Machine-learned estimates follow: all values approximate what the named method would give, and none is a calculation or measurement. Some random noise has been added.

With the surrogate r2SCAN functional, the minimum segregation energy (interface minus semiconductor interior, at the most favourable site) for the Cl_i defect at the amorphous CaO/Si(001) interface (remark: an idealized interface; a learned potential made the glass) works out to -6.3 eV.
When the Ni_i defect at the buried interface of WB-covered Si(001) (remark: an idealized interface) is treated with surrogate r2SCAN, the interface segregation energy (referenced to the dopant inside the semiconductor, negative if the best interface site attracts it) is -2.5 eV.
Using surrogate r2SCAN, we find that the dopant segregation energy for the F interstitial at the interface that Ge(110) forms with Tl (remark: an idealized interface) is about -1.4 eV.
Using surrogate r2SCAN, we find that the segregation energy (energy change on moving the dopant from inside the semiconductor to its most stable interface site) for the Au_i defect where PdSn3 meets Si(001) (remark: an idealized interface) is -3.2 eV.
If surrogate r2SCAN is used for one Hf atom in an interstitial position located at the Ge(110)/ScCu boundary (remark: an idealized interface), the resulting dopant segregation energy is -3.2 eV.
Applied to a single N interstitial at the boundary between Si(001) and a film of amorphous Ho2Si2O7 (remark: an idealized interface; a learned potential made the glass), surrogate r2SCAN gives the segregation energy (energy change on moving the dopant from inside the semiconductor to its most stable interface site) as about -0.2 eV.
According to surrogate r2SCAN, the interface segregation energy for an interstitial Nb atom at an interface site in the YRh5/Si(110) stack (remark: an idealized interface) equals -2.2 eV.
The surrogate r2SCAN value of the solute segregation energy (energy with the dopant at its preferred interface site less that with it in the semiconductor) for an extra Zn atom between lattice sites sitting between the NbB film and the Ge(111) surface (remark: an idealized interface) is about -1.4 eV.
This section concerns ScSb on Si(001) with the Se-on-Si substitution at the interface (remark: an idealized interface), whose interface segregation energy in surrogate r2SCAN is -2.57 eV.
According to surrogate r2SCAN, the solute segregation energy (energy with the dopant at its preferred interface site less that with it in the semiconductor) for Sn on the Si sublattice at the Si(001) face beneath a layer of NbCo2Ga (remark: an idealized interface) equals about -1.57 eV.
Surrogate r2SCAN predicts the interfacial dopant segregation energy for an interface between NbGe2 and SiGe(110) containing N on the Si sublattice (remark: an idealized interface) to be -2.8 eV.
Based on surrogate r2SCAN, the segregation energy (best interface site versus semiconductor bulk, negative values favour pile-up) for one Hf atom in an interstitial position placed at the Nb3Ga2-on-Si(110) interface (remark: an idealized interface) is estimated at -3.7 eV.
Surrogate r2SCAN | a single Cr interstitial at the buried interface of Sc3Si5-covered Si(001) (remark: an idealized interface) | dopant segregation energy (positive if the dopant prefers the semiconductor interior to every interface site) | about -1.82 eV
This section concerns PtGe2 on Ge(111) with interstitial Ni at the interface (remark: an idealized interface), whose interfacial segregation energy (energy at the preferred interface site, taking the semiconductor interior as zero) in surrogate r2SCAN is about -1.2 eV.
This section concerns interstitial H at the junction of Pd and Si(001) (remark: an idealized interface), whose segregation energy (best interface site versus semiconductor bulk, negative values favour pile-up) in surrogate r2SCAN is -1.00 eV.
